# Estimates from a network trained on simulations for possibly hypothetical materials (not simulated directly)

[ML-DFT (r2SCAN)] Co3Pt4Cu (P4/mmm), (001) surface: surface formation energy = 1.9 J/m^2